Surrogate-model predictions

formula	theory	remark	work per unit area to separate the interface into two free surfaces [J/m²]
HgF2(110)/SiC2N4(110) stack	ML-estimated r2SCAN+rVV10	-	0.23
Fm-3m Co(111) on I41/amd Mo2N(001)	ML-estimated r2SCAN+rVV10	-	3.6
Fm-3m HfN(100) on Fm-3m TbAs(100)	ML-estimated r2SCAN+rVV10	-	1.36
Cr5B3(101)/LaZn5(10-10) stack	ML-estimated r2SCAN+rVV10	-	3.67
AlB2-type YSi2(10-10)/trigonal La2O3(0001) stack	ML-estimated r2SCAN+rVV10	this method failed a lab check: work of separation	0.92
Ir2P(100)/Cu6Sn5(001) stack	ML-estimated r2SCAN+rVV10	-	3.25
TiO(001)/CaF2(111) stack	ML-estimated r2SCAN+rVV10	this method failed a lab check: work of separation	1.14
Ge2ON2(110)/AsS2(100) stack	ML-estimated r2SCAN+rVV10	-	0.96